Surrogate-model predictions

cubic NiMnSb(110) on hexagonal NbSe₂(0001) / ML-r2SCAN+rVV10 / work of separation W_sep: 1.11 J m-2
I4/mmm Gd2BiO2(103) on I4/m Ti4O5(100) / ML-r2SCAN+rVV10 / work of separation W_sep: 1.82 J m-2
cubic PrHg(111) on cubic HfN(100) / ML-r2SCAN+rVV10 / work of separation W_sep: 1.64 J m-2
SiO₂(001) (P4₁2₁2) on cubic Ca₃BiN(100) / ML-r2SCAN+rVV10 / work of separation W_sep: 3.23 J m-2